Estimates, from a fitted model

For each compound: ML-estimated Debye temperature θ_D [K]; ML-estimated atomic volume [Å³ per atom]; ML-estimated room-temperature thermal conductivity [W/(m K)]
Lu2C (No. 166), 250 20.4 14.6
TaSrEu2, 128 38.7 5.8
InIrO6Sr2, 368 13.15 2.61
LaIr2B1.6Si0.4, 285 15.35 12.3
cobalt tetraboride (CoB4), 879 7.27 33.8
Y2InO2, 302 19.05 13.3
Sr2BiAlS5 (No. 36), 258 24.5 0.71
Yb2AlSe2, 229 24.1 1.60
V2NiS2, 397 14.02 5.4
As0.1P0.9 (No. 166), 346 19.79 6.2
LaSi3, 405 19.57 18.6
LaCu0.32Ag0.08Te2, 209 30.3 0.83
Hf3Ir5C2, 310 14.08 16.2
SrY2NiO5, 420 13.00 2.83
Sr6YGa(BiO3)6, 289 16.55 1.16
PbO0.8S0.2, 153 21.8 1.85